Learned estimates of DFT results for materials that may not exist (not first-principles results):

WMgBaO5 in P-1, No. 2, at 300 kelvin
functional: ML-r2SCAN meta-GGA
lattice thermal conductivity κ_pure of isotopically pure material: 2.79 W m⁻¹ K⁻¹

GaInLi2Te2Se2 in Pc, No. 7
functional: ML-r2SCAN meta-GGA
κL (avg., isotopically pure, 300 K, r2SCAN-BTE): 4.4 W m⁻¹ K⁻¹

Sn2Ca5Sb6 in Pbam, No. 55
functional: ML-r2SCAN+rVV10
κL (avg., isotopically pure, 300 K, r2SCAN-BTE): 1.01 W m⁻¹ K⁻¹

Cr3Fe3Cu5P3O19 in P-3, at 300 K
functional: ML-r2SCAN+U
lattice thermal conductivity κ_pure of isotopically pure material: 2.18 W m⁻¹ K⁻¹

La2CaTe4 in P2/m, No. 10
functional: ML-r2SCAN+rVV10
κL (avg., isotopically pure, 300 K, r2SCAN-BTE): 2.94 W m⁻¹ K⁻¹

Sr3AlB3O9 in R-3, No. 148, at 300 kelvin
functional: ML-r2SCAN meta-GGA
lattice thermal conductivity κ_pure of isotopically pure material: 3.8 W m⁻¹ K⁻¹

Be2SiSe2S2 in P-1
functional: ML-r2SCAN+rVV10
κL (avg., isotopically pure, 300 K, r2SCAN-BTE): 22.3 W m⁻¹ K⁻¹

Ni2Nb2Ca3S2O15 in Cmce, No. 64, at 300 kelvin
functional: ML-r2SCAN+U
lattice thermal conductivity κ_pure of isotopically pure material: 2.84 W m⁻¹ K⁻¹